Estimates for ideal, clean interfaces

formula & theory & remark & result \\
\hline
film of Pt$_3$Si (10$\bar{1}$) on Zr$_5$Si$_3$ (10$\bar{1}$0) & surrogate r²SCAN+rVV10 & - & work of separation (WoS) 4.9 J m-2 \\
Re (0001)–B-terminated HfB$_2$ (0001) (aluminium diboride structure) interface & surrogate r²SCAN+rVV10 & this method has passed no lab check, and failed one on pairs that react & interfacial cleavage energy 5.62 J m-2 \\
film of ScPt (110) on Gd$_3$BiO$_3$ (20$\bar{1}$) & surrogate r²SCAN+rVV10 & this method failed a lab check: work of separation & work of separation (WoS) 1.88 J m-2 \\
P4/mmm CoPt(001) on Cmcm ScGe(001) & surrogate r²SCAN+rVV10 & - & work of separation (WoS) 3.52 J m-2 \\
film of Ba$_2$ZnN$_2$ (001) on tetragonal GeO$_2$ (100) & surrogate r²SCAN+rVV10 & - & work of separation (WoS) 0.97 J m-2 \\
Cmcm YGe(001) on Fm-3m ScSb(100) & surrogate r²SCAN+rVV10 & - & work of separation (WoS) 1.11 J m-2 \\
P6/mmm YCu5(10-10) on Fm-3m K2S(110) & surrogate r²SCAN+rVV10 & this method failed a lab check: work of separation & work of separation (WoS) 0.82 J m-2 \\
film of VB (010) on MgSc$_2$S$_4$ (100) & surrogate r²SCAN+rVV10 & this method failed a lab check: work of separation & work of separation (WoS) 1.82 J m-2 \\
film of V$_3$S (101) on Na (110) & surrogate r²SCAN+rVV10 & - & work of separation (WoS) 1.08 J m-2 \\
film of Ti$_8$C$_5$ (01$\bar{1}$2) on ScSe (100) & surrogate r²SCAN+rVV10 & - & work of separation (WoS) 1.4 J m-2 \\
I4/mcm Hf2Si(001) on Im-3m Mo(100) & surrogate r²SCAN+rVV10 & - & work of separation (WoS) 5.52 J m-2 \\
film of Zr$_3$AlN (001) on triclinic HfZrO$_4$ (110) [baddeleyite (110)] & surrogate r²SCAN+rVV10 & this method failed a lab check: work of separation & work of separation (WoS) 2.18 J m-2 \\
film of TaN (10$\bar{1}$1) [P$\bar{6}$m2] on PtSn (10$\bar{1}$0) & surrogate r²SCAN+rVV10 & - & work of separation (WoS) 2.62 J m-2 \\
film of Bi$_2$Ru$_2$O$_7$ (111) on Fe$_3$Al$_2$Si$_4$ (001) & surrogate r²SCAN+rVV10 & - & work of separation (WoS) 3.19 J m-2 \\
film of FeCo (110) on LaNbO$_4$ (22$\bar{1}$) & surrogate r²SCAN+rVV10 & this method failed a lab check: work of separation & work of separation (WoS) 1.28 J m-2 \\
R-3m PdCoO2(0001) on Pm-3m NbIr3(110) & surrogate r²SCAN+rVV10 & - & work of separation (WoS) 4.93 J m-2 \\
Cmc21 Mg2PN3(100) on Fm-3m Mg2Sn(111) & surrogate r²SCAN+rVV10 & - & work of separation (WoS) 0.93 J m-2 \\
Cd(0001) on La2SiO5(−101) (X1 oxyorthosilicate structure) & surrogate r²SCAN+rVV10 & this method failed a lab check: a work of adhesion's change between two substrates & interfacial cleavage energy 0.54 J m-2 \\
film of ZrAl$_3$ (001) on MgSb$_2$O$_6$ (001) & surrogate r²SCAN+rVV10 & this method failed a lab check: work of separation & work of separation (WoS) 4.45 J m-2 \\
film of Ti$_3$SiC$_2$ (0001) on NbB$_2$ (0001) & surrogate r²SCAN+rVV10 & - & work of separation (WoS) 7.35 J m-2 \\
film of SrTiO$_3$ (110) on BaMoO$_4$ (001) & surrogate r²SCAN+rVV10 & - & work of separation (WoS) 0.88 J m-2 \\
film of ZrS (001) on Sn (110) & surrogate r²SCAN+rVV10 & - & work of separation (WoS) 0.8 J m-2 \\
P63/mmc Tl(10-10) on R-3c LaAlO3(01-12) & surrogate r²SCAN+rVV10 & this method failed a lab check: work of separation & work of separation (WoS) 0.92 J m-2 \\
film of CuSe$_2$ (101) on AlB$_2$ (10$\bar{1}$2) & surrogate r²SCAN+rVV10 & - & work of separation (WoS) 1.54 J m-2 \\